A fitted model's guesses (not calculations)

Calculations on KMnS2 in P4/mbm with ML-HSE06 hybrid DFT yield a predicted band gap of 1.35 eV.
With ML-r2SCAN+rVV10, we obtain for trigonal Rb2PtC2 (10-10)/t-ZrO2 (001) (remark: this method failed a lab check) a work of separation of 0.27 J/m².